Learned estimates of DFT results for materials that may not exist (not first-principles results)

When YRu2As [Pnma] is calculated with ML-r2SCAN+rVV10, the shear modulus is 69 GPa. We ran ML-r2SCAN on a learned potential's paths on Al interstitial migration in InAl3Sb4 [P-43m] (ion charge: 3, path: the easiest) and found that its migration barrier is 0.9 eV. We ran ML-r2SCAN on Hg and In on each other's sites in Sr3In4Ga2Si6Hg6O30 [P-1] (charge: 0) and found that its energy cost of swapping two nearby atoms is 0.9 eV. We ran ML-r2SCAN+rVV10 on Cmcm ZrSi2(010) on Fm-3m CaF2(110) (remark: this method failed a lab check) and found that its work of separation per unit area is 0.9 J/m². We ran ML-LAK on ThAl4C4 [I4/m] and found that its predicted bandgap is 0.3 eV. We ran ML-r2SCAN+U on the (20-1) surface of MgMn3CrO8 [Cm] and found that its E_surf is 1.0 J/m². When RbAg3HfSe4 [P-43m] is calculated with ML-r2SCAN+rVV10 (remark: without LO-TO splitting), the maximum zone-center phonon frequency (no LO-TO splitting) is 239 1/cm. We ran ML-HSE06+SOC on the interface of Cd0.4375Mg0.5625S0.5Se0.5 with InxAl1−xP (x = 0.9375) on a (001) In0.625Al0.375As substrate (remark: this method failed a lab check) and found that its conduction-band offset (second layer minus the first layer) is -0.2 eV. When Ba6PuO8 [Fm-3m] is calculated with ML-r2SCAN+U, the predicted bandgap is 1.7 eV. When a Sb_Si center in ringwoodite (magnesium orthosilicate) is calculated with ML-r2SCAN with HSE06 band edges (remark: further charges may be stable), the acceptor ionization energy (0/-1) is 5.1 eV. We ran ML-r2SCAN on K2Hg2IrO6 [C2/m] and found that its enthalpy of formation is -0.9 eV per atom. We ran ML-HSE06 on LiZn2ScS4 [Pmn2_1] and found that its predicted bandgap is 3.8 eV.